Machine-learning estimates, not calculations

ML-predicted HSE06 predicts that Sr in place of one Al atom paired with an extra, interstitial N atom in α-Al2O3 has a charge-conserving binding energy for Sr_Al(-1) + N_i(+1) → Sr_Al–N_i(0) of 1.07 eV.
ML-estimated HSE06 gives As on the Si sublattice next to one Zn atom in place of a host Si atom in 4H-SiC (remark: shallow levels aren't counted) an energy of the +1/0 transition below the conduction band bottom of 3.1 eV.
estimated HSE06 predicts that a Ni interstitial beside Be in place of one Hf atom in monoclinic HfO2 (P21/c) has an equilibrium binding energy at the conduction band's bottom of 0.86 eV.